Approximate values: calculated results with some random noise added.

With exchange and correlation described by approximate DFT (r2SCAN), the grain boundary segregation free energy for C in Au at 500 K is about -0.37 eV.
When Ag in Ir at 850 K is treated with approximate DFT (r2SCAN), the grain boundary segregation free energy is about -0.41 eV.
For Mn in Ru at 600 K, we find the approximate DFT (r2SCAN) grain boundary segregation free energy to be about -0.27 eV.
This section concerns F in the Rh matrix (T = 550 K), whose grain boundary segregation free energy in approximate DFT (r2SCAN) is about -1.36 eV.
Turning to B in the Ag matrix (T = 900 K), the approximate DFT (r2SCAN) grain boundary segregation free energy amounts to -0.4 eV.
For the grain boundary segregation free energy for Li in W at 700 K, the approximate DFT (r2SCAN) value is about -0.6 eV.
If you need the grain boundary segregation free energy for F in Rh at 550 K, approximate DFT (r2SCAN) gives -1.4 eV.
